Estimates for ideal, clean interfaces

crystal	theory	work of separation [J/m²]
Fm-3m Na2Se(110) on Pm-3m Ca3BiN(110)	ML-predicted r2SCAN+rVV10	0.7
Ir(110) with an IrO2(110) overlayer	ML-predicted r2SCAN+rVV10	2.84